Rough figures, taken from calculations and perturbed at random

1. rutile germanium dioxide (space group P42/mnm, #136), complex of a germanium monovacancy and an oxygen monovacancy: approximate HSE (remark: v_Ge–v_O(-4) may not be converged; v_Ge–v_O can rearrange into a lower defect; at or just beyond a band edge in HSE06) (2-/4-) defect level above the top of the valence band 4.21 eV
2. beta-silicon nitride, interstitial oxygen atom: approximate HSE (+/0) defect level above the top of the valence band 0.09 eV
3. HfZrO4 (space group Pc), Al on Zr's site next to F on O's site, an ordered alloy: approximate HSE (-/2-) defect level above the top of the valence band 5.52 eV
4. alpha-quartz SiO2 (space group P3221), Ge on Si's site next to S on O's site: approximate HSE (remark: the host may rearrange around Ge_Si–S_O(-2)) (-/2-) defect level above the top of the valence band 6.77 eV
5. hafnon (hafnium silicate), complex of a titanium dopant on a hafnium site and an yttrium dopant on a hafnium site: approximate HSE (+/0) defect level above the top of the valence band 0.33 eV
6. HfO2 (space group Pca21), Ti on Hf's site next to Y on Hf's site: approximate HSE (0/-) defect level above the top of the valence band 0.45 eV
7. wurtzite AlN (space group P63mc), Hf on Al's site: approximate HSE (0/-) defect level above the top of the valence band 5.52 eV
8. diamond cubic Si (space group Fd-3m), Au on Si's site next to P on Si's site: approximate HSE (remark: at or just beyond a band edge in HSE06) (-/2-) defect level above the top of the valence band 1.43 eV